# Learned estimates of DFT results for possibly hypothetical materials (not first-principles results)

ML-HSE run on Fe6ScGa2Rh3O18 [Pc] finished: predicted band gap = 2.56 eV
ML-HSE run on trigonal FrKTl2Te2 [P-3m1] finished: predicted band gap = 1.71 eV
ML-HSE run on tetragonal Ca13V8AgO36 [I4/mmm] finished: predicted band gap = 1.57 eV
ML-GW (G0W0 from r2SCAN) run on orthorhombic Lu4HfO8 [Cmc21] finished: predicted band gap = 5.89 eV
ML-HSE run on tetragonal CsAuBr2Cl [I4/mmm] finished: predicted band gap = 0.82 eV
ML-HSE run on Fe3CrMo2O12 [P-1] finished: predicted band gap = 3.01 eV
ML-HSE06+D3 run on orthorhombic K6HfZr2Se3S6 [Cmcm] finished: predicted band gap = 2.33 eV
ML-HSE run on monoclinic Mg2Pt3S8 [C2/m] finished: predicted band gap = 1.87 eV
ML-HSE run on rhombohedral Ag2GeSiSe4 [R3] finished: predicted band gap = 1.98 eV
ML-HSE run on orthorhombic Zr3O5(O2) [Immm] finished: predicted band gap = 3.73 eV
ML-HSE run on TlInAs2S6 [P2/m] finished: predicted band gap = 2.09 eV
ML-HSE run on tetragonal MgAl2SnP4 [I-42m] finished: predicted band gap = 2.26 eV
ML-HSE run on Sc3Ni3SnPdSe4 [R-3] finished: predicted band gap = 0.00 eV
ML-HSE run on monoclinic GdZrF7 [P21] finished: predicted band gap = 8.64 eV
ML-HSE run on Ba2ZnO3 [Immm] finished: predicted band gap = 2.52 eV
ML-HSE run on monoclinic Sr6Si2NH [P21/c] finished: predicted band gap = 1.03 eV
ML-HSE run on orthorhombic HfW2O8 [I212121] finished: predicted band gap = 4.88 eV
ML-GW (G0W0 from r2SCAN+U) run on triclinic C12H14N2O5 [P-1] finished: predicted band gap = 4.81 eV
ML-GW (G0W0 from r2SCAN) run on orthorhombic HAlSeS [I212121] finished: predicted band gap = 4.83 eV
ML-HSE run on tetragonal PtErO4 [I41md] (remark: 4f levels left out) finished: predicted band gap = 0.00 eV
ML-HSE run on cubic BaSrNbSiO6 [F-43m] finished: predicted band gap = 0.10 eV
an ML model of an optimally tuned hybrid with spin-orbit coupling run on monoclinic SnPbSe2 [P2/c] finished: predicted band gap = 0.43 eV
ML-G0W0 with spin-orbit coupling run on MgGaO(AlO3) [Pnma] finished: predicted band gap = 6.73 eV
ML-HSE run on Rb4Ca3H10 [I4/mmm] finished: predicted band gap = 4.38 eV